Estimated by a model fitted to DFT

According to ML-r2SCAN, interstitial Au diffusion in fluorite-type CaF2 (charge state -1) has a migration barrier of 1.08 eV. According to ML-estimated HSE06, interstitial Pt diffusion in orthorhombic YF3 (charge state 0) has a migration barrier of 1.02 eV. At the ML-predicted r2SCAN level, Cl migration by the interstitial mechanism in ZrO2 (P42/nmc) (tetragonal, charge +3) shows a migration barrier of 1.45 eV. According to estimated r2SCAN, migration of the Si_Ga–V_Ga pair in zinc blende GaSb (charge state -2) has a migration barrier of 1.88 eV. At the ML-predicted r2SCAN level, Sr migration by the vacancy mechanism in MgO (Fm-3m) (rock-salt, on Mg's site, paired with a vacancy of Mg, charge -2) shows a migration barrier of 2.53 eV. At the estimated r2SCAN level, interstitial N diffusion in rutile GeO2 (charge state -3) shows a migration barrier of 1.73 eV. At the ML-estimated r2SCAN level, Mo migration by the vacancy mechanism in TiSi2 (Fddd) (C54, on Si's site, paired with a vacancy of Si) shows a migration barrier of 1.54 eV. According to ML-estimated r2SCAN, migration of the Zr_Ga–V_Ga pair in zinc blende GaP (charge state -2) has a migration barrier of 2.13 eV. According to surrogate r2SCAN, migration of the N_Co–V_Co pair in hcp Co has a migration barrier of 0.93 eV. According to surrogate r2SCAN, interstitial Lu diffusion in ordered zinc blende In0.5Ga0.5As (charge state +1) has a migration barrier of 1.07 eV. According to ML-estimated HSE06, I migration by the interstitial mechanism in ZnTe (F-43m) (zinc-blende, charge -1) has a migration barrier of 1 eV. According to ML-estimated r2SCAN, Ca migration by the vacancy mechanism in YOF (R-3m) (rhombohedral, on Y's site, paired with a vacancy of Y, charge -4) has a migration barrier of 2.85 eV. At the estimated HSE06 level, interstitial Na diffusion in bixbyite Y2O3 (charge state +1) shows a migration barrier of 1.39 eV. According to ML-estimated r2SCAN, migration of the Cu_Ag–V_Ag pair in fcc Ag has a migration barrier of 0.61 eV. At the ML-predicted r2SCAN level, interstitial Pd diffusion in polar orthorhombic HfO2 (charge state 0) shows a migration barrier of 1.22 eV. At the estimated r2SCAN level, migration of the Nb_Si–V_Si pair in diamond-cubic Si (charge state +1) shows a migration barrier of 1.87 eV. According to surrogate r2SCAN, migration of the Sr_Ta–V_Ta pair in bcc Ta has a migration barrier of 1.25 eV. According to ML-estimated HSE06, interstitial W diffusion in zinc blende GaAs (charge state +2) has a migration barrier of 1.46 eV. According to ML-predicted r2SCAN, interstitial P diffusion in bixbyite In2O3 (charge state +3) has a migration barrier of 1.57 eV. According to estimated r2SCAN, interstitial B diffusion in bulk 2H-WSe2 (charge state +1) has a migration barrier of 1.13 eV. According to ML-predicted r2SCAN, Cu migration by the interstitial mechanism in LiTaO3 (R3c) (rhombohedral, charge 0) has a migration barrier of 0.68 eV. According to ML-r2SCAN, Cd migration by the vacancy mechanism in TaN (P-6m2) (WC-type, on N's site, paired with a vacancy of N) has a migration barrier of 4.53 eV. According to ML-HSE06, Cu migration by the interstitial mechanism in BeO (P63mc) (wurtzite, charge +2) has a migration barrier of 0.83 eV. At the ML-r2SCAN level, migration of the Ca_Si–V_Si pair in orthorhombic NiSi shows a migration barrier of 2.08 eV.